Sc<sub>5</sub>Pt<sub>3</sub> [#193] | ML-DFT (r2SCAN) | inverse volume compressibility: 109 GPa
Ti<sub>2</sub>In<sub>5</sub>Ga<sub>12</sub>Ru<sub>5</sub> [#99] | ML-DFT (r2SCAN) | inverse volume compressibility: 107 GPa
YNiAl6 [P4/mmm] | ML-DFT (r2SCAN) | inverse volume compressibility: 97 GPa
Y2AgAu3Al4 [P-4m2] | ML-DFT (r2SCAN) | inverse volume compressibility: 107 GPa